Surrogate-model predictions

## Pt(001)/Si$_{2}$N$_{2}$O(010)
estimated r2SCAN+rVV10 results
remark: this method failed its lab check
ideal work of separation: 2.32 J m⁻²

## hexagonal Hf(0001) on cubic CdSe(111)A
estimated r2SCAN+rVV10 results
remark: this method failed a lab check: work of separation
ideal work of separation: 2.5 J m⁻²

## Pm-3m RuAl(110) on P-6m2 MoP(10-10)
estimated r2SCAN+rVV10 results
ideal work of separation: 3.73 J m⁻²

## cubic ErSb(100) on MgCu2-type HfMo$_{2}$(100)
estimated r2SCAN+rVV10 results
ideal work of separation: 2.51 J m⁻²

## trigonal Pr$_{2}$O$_{3}$(0001) on B1 LuN(100)
estimated r2SCAN+rVV10 results
ideal work of separation: 1.26 J m⁻²

## P63/mmc Hf2S(10-10) on Pm-3m RbCaF3(100)
estimated r2SCAN+rVV10 results
remark: this method failed a lab check: work of separation
ideal work of separation: 0.64 J m⁻²

## hexagonal AuSn(10$\bar{1}$1) on γ-Ni(110)
estimated r2SCAN+rVV10 results
ideal work of separation: 3.2 J m⁻²

## P-Ti$_{3}$AlC(100) on body-centered cubic Na(110)
estimated r2SCAN+rVV10 results
ideal work of separation: 1.05 J m⁻²

## cubic Laves phase MgCu$_{2}$(111) on pyrite-type PdAs$_{2}$(111)
estimated r2SCAN+rVV10 results
ideal work of separation: 2.6 J m⁻²

## cubic SrHg(100) on marcasite-type NiSb$_{2}$(101)
estimated r2SCAN+rVV10 results
ideal work of separation: 1.64 J m⁻²

## monoclinic TiO(001) on hexagonal YCu$_{5}$(11$\bar{2}$1)
estimated r2SCAN+rVV10 results
ideal work of separation: 2.26 J m⁻²

## orthorhombic CaCl$_{2}$(110) on tetragonal MgF$_{2}$(100)
estimated r2SCAN+rVV10 results
ideal work of separation: 0.63 J m⁻²

## tetragonal MoO$_{2}$(100) on tetragonal Ba$_{3}$SiO$_{5}$(110)
estimated r2SCAN+rVV10 results
remark: this method failed a lab check: work of separation
ideal work of separation: 1.6 J m⁻²

## Zr(0001)/Sc-terminated ScB$_{2}$(11$\bar{2}$1)
estimated r2SCAN+rVV10 results
remark: this method has passed no lab check, and failed one on pairs that react
ideal work of separation: 2.77 J m⁻²

## tetragonal CuGaS$_{2}$(110) on cubic InSb(110)
estimated r2SCAN+rVV10 results
ideal work of separation: 0.35 J m⁻²

## pyrite-type PdAs$_{2}$(100) on cubic ZnGa$_{2}$O$_{4}$(100)
estimated r2SCAN+rVV10 results
remark: this method failed a lab check: work of separation
ideal work of separation: 1.46 J m⁻²

## cubic LiZn(111) on cubic ScPd$_{3}$(111)
estimated r2SCAN+rVV10 results
ideal work of separation: 2.19 J m⁻²

## Im-3m Li(110) on F-43m CuI(111)B
estimated r2SCAN+rVV10 results
remark: this method failed a lab check: work of separation
ideal work of separation: 0.97 J m⁻²

## P63/mmc VP(10-10) on Fm-3m LiH(100)
estimated r2SCAN+rVV10 results
remark: this method failed a lab check: work of separation
ideal work of separation: 0.38 J m⁻²

## orthorhombic Na$_{2}$S$_{5}$(011) on tetragonal Sr$_{2}$ZnN$_{2}$(001)
estimated r2SCAN+rVV10 results
ideal work of separation: 0.48 J m⁻²

## emplectite BiCuS$_{2}$(001) on rhombohedral RbHoS$_{2}$(10$\bar{1}$4)
estimated r2SCAN+rVV10 results
ideal work of separation: 0.52 J m⁻²

## hexagonal Ta$_{2}$AlC(0001) on orthorhombic MoP$_{2}$(010)
estimated r2SCAN+rVV10 results
ideal work of separation: 3.35 J m⁻²

## hexagonal PtSb(10$\bar{1}$0) on hexagonal K$_{3}$Bi(10$\bar{1}$0)
estimated r2SCAN+rVV10 results
remark: this method failed a lab check: work of separation
ideal work of separation: 0.75 J m⁻²

## Cu$_{3}$Au(111)/NaTaO$_{3}$(010)
estimated r2SCAN+rVV10 results
remark: this method failed a lab check: a work of adhesion's change between two substrates
ideal work of separation: 0.61 J m⁻²